Values estimated by a neural network for real and hypothetical materials (not simulated directly):

ML-r2SCAN+rVV10 predicts that Sr(111) on AlF3(01−12) (rhombohedral trifluoride structure) (remark: this method failed a lab check) has a work of separation W_sep of 1.2 J/m^2.
ML-r²SCAN gives the Ba-Be-Ga compound BaBeGa (P-62m) an estimated bandgap energy of 0.0 eV.
ML-r2SCAN+U+rVV10 gives K2LiMnCl5 (potassium lithium manganese chloride) (Cmc21) a ΔHf of -2.0 eV/atom.
ML-r²SCAN gives Ti16VInBiSb5 (P4/nmm) a bulk resistivity at room temperature of 100 uOhm cm.
ML-r2SCAN+rVV10 gives the trigonal SrSb2O6(10-12)/orthorhombic GeAsSe(001) interface, coincidence cell 2 (remark: this method failed a lab check) a work of separation W_sep of 0.4 J/m^2.
ML-G0W0 with spin-orbit coupling gives Cs2SrGeS4 (I-42m) an estimated bandgap energy of 4.7 eV.
ML-r2SCAN+rVV10 with HSE06 band edges predicts that the cubic SrTiO3(100)/rhombohedral Ba2BiSbO6(01-12) heterojunction has a valence band lineup (film measured from the substrate) of -1.6 eV.
ML-r2SCAN+rVV10 gives Pmn21 Te2SO7(010) on Pn-3m SiC2N4(100) (remark: this method failed a lab check) a work of separation W_sep of 0.5 J/m^2.
ML-HSE gives TiNbN2 (R-3m) an estimated bandgap energy of 0.0 eV.
ML-r2SCAN with HSE06's shift predicts that amorphous Si27Te35Se38 (remark: a learned potential made the glass; this method failed a lab check) has an estimated E_Tauc of 1.4 eV.
ML-r²SCAN gives the V-Ga-Au compound VGa2Au (Pmmn) an ωp of 2.9 eV.
ML-r2SCAN+rVV10 with HSE06 band edges gives the mullite-type Bi2Al4O9(010)/cubic AgSbF6(100) heterojunction a valence band lineup (film measured from the substrate) of 0.8 eV.
ML-r2SCAN+rVV10 gives the cubic GaSb(110)/rhombohedral LaAlO3(10-14) interface (remark: this method failed a lab check) a work of separation W_sep of 0.7 J/m^2.
ML-r2SCAN+rVV10 gives the hexagonal NbSe2(0001)/monoclinic CuAl(10-1) interface (remark: this method failed a lab check) a work of separation W_sep of 1.3 J/m^2.
ML-r2SCAN and r2SCAN+rVV10 predicts that CsYZnSe3 (Cmcm) has an electronic dielectric constant of 5.0.
ML-r²SCAN gives a (101)-oriented surface of Eu4Cu2N (europium copper nitride) (I41/amd) a workfunction of 2.4 eV.
ML-DD-RSH-CAM gives Ta-site Co (Co_Ta) in lithium orthotantalate (Li3TaO4) (C2/c) (remark: further charges may be stable) a (0/−1) charge transition level above the VBM of 2.6 eV.
ML-r2SCAN on a learned potential's paths predicts that migration of the Ru vacancy in YRu3Si2 (yttrium ruthenium silicide) (Cccm) (path: the easiest) has a migration barrier of 2.1 eV.
ML-r²SCAN predicts that Zr4Nb8Sn3Ge (zirconium niobium tin germanide) (P-1) has an αV/3 at 300 K of 8 ×10⁻⁶ K⁻¹.
ML-r²SCAN gives a (11-20)-oriented surface of Mn-Fe-Ag-Bi compound Mn3FeAg3Bi2 (P-3m1) a workfunction of 4.2 eV.
ML-r²SCAN gives sulfur in hexagonal close-packed cobalt at 450 K a grain boundary segregation free energy of -1.0 eV.
ML-r2SCAN+rVV10 predicts that the tetragonal Bi2O2Se(101)/hexagonal perovskite Ba5Nb4O15(0001) interface (remark: this method failed a lab check) has a work of separation W_sep of 0.7 J/m^2.
ML-HSE gives Nb2S9 (niobium sulfide) (C2/c) an estimated bandgap energy of 2.0 eV.
ML-GGA-PBEsol predicts that Sc6Ti7Sn2C3N2 (P63/mmc) has a bulk resistivity at room temperature of 66 uOhm cm.
ML-r²SCAN predicts that Ag7TaS6 (silver tantalum sulfide) (Cm) has a shear modulus of 11 GPa.
ML-r2SCAN+U+rVV10, with HSE06's ε∞ gives MgAl2TiO6 (magnesium aluminum titanium oxide) (P21) a static dielectric constant κ of 15.
ML-r²SCAN gives BeHf on top of ZrO2 (remark: a learned potential made the glass; this method failed a lab check) an EWF of 3.7 eV.
ML-r2SCAN with HSE06 band edges predicts that Zn-site Al (Al_Zn) in ordered inverse spinel zinc orthotitanate (remark: further charges may be stable) has a (+1/0) charge transition level above the VBM of 3.6 eV.
ML-r²SCAN predicts that a (0001)-oriented surface of NbMn2C2 (niobium manganese carbide) (P-3) has a specific surface energy of 1.7 J/m^2.
ML-r2SCAN+rVV10 with HSE06 band edges gives Hf(0001)/SnSe2 monolayer (remark: this method failed a lab check) a Schottky barrier height for electrons of 0.6 eV.
ML-r²SCAN predicts that AuSr on top of Al2O3 (remark: a learned potential made the glass; this method failed a lab check) has an EWF of 3.3 eV.
ML-r2SCAN+rVV10 predicts that CuNb3AsTe8 (R3m) has a bulk elastic modulus of 46 GPa.